Estimates from a network trained on simulations for possibly hypothetical materials:

| compound | method | remark | electron barrier [eV] |
|---|---|---|---|
| NbN(10-10) (P-6m2) contact on MgGeAs2(001) (I-42d) | ML-r²SCAN+rVV10 with HSE06 band edges | this method failed a lab check | 1.03 |
| W2C(111) (Pbcn) contact on BeS(100) (F-43m) | ML-r²SCAN+rVV10 with HSE06 band edges | this method failed a lab check | 1.75 |
| PdCu3(110) (Pm-3m) contact on GeO2(10-11) (P3_121) | ML-r²SCAN+rVV10 with HSE06 band edges | this method failed a lab check | 1.48 |
| Cu(110) (Fm-3m) contact on Mg4Nb2O9(0001) (P-3c1) | ML-r²SCAN+rVV10 with HSE06 band edges | this method failed a lab check | 1.44 |
| Ag(110) (Fm-3m) contact on AcOBr(001) (P4/nmm) | ML-r²SCAN+rVV10 with HSE06 band edges | this method failed a lab check | 1.36 |
| Ni(110) (Fm-3m) contact on BeS(110) (F-43m) | ML-r²SCAN+rVV10 with HSE06 band edges | this method failed a lab check | 1.73 |
| Al(111) (Fm-3m) contact on K3AuO(110) (Pm-3m) | ML-r²SCAN+rVV10 with HSE06 band edges | this method failed a lab check | 0.84 |
| HfN(100) (Fm-3m) contact on MgCl2(0001) (P-3m1) | ML-r²SCAN+rVV10 with HSE06 band edges | this method failed a lab check | 0.26 |
| TiAl3(112) (I4/mmm) contact on GaN(100) (F-43m) | ML-r²SCAN+rVV10 with HSE06 band edges | this method failed a lab check | 0.88 |
| VH2(111) (Fm-3m) contact on BN(0001) (P6_3/mmc) | ML-r²SCAN+rVV10 with HSE06 band edges | this method failed a lab check | 2.95 |
| YIr2(111) (Fd-3m) contact on KErS2(0001) (R-3m) | ML-r²SCAN+rVV10 with HSE06 band edges | this method failed a lab check; 4f levels left out | 1.16 |
| SmRh(110) (Pm-3m) contact on Si2CN4(100) (Aea2) | ML-r²SCAN+rVV10 with HSE06 band edges | this method failed a lab check; 4f levels left out | 2.77 |